Machine-learning estimates, not calculations

When Mg substituting for Hf beside As substituting for Hf in polar orthorhombic HfO2 is calculated with surrogate HSE06 (remark: shallow levels aren't counted), the -1/-3 ionization level above the VBM is 3.67 eV.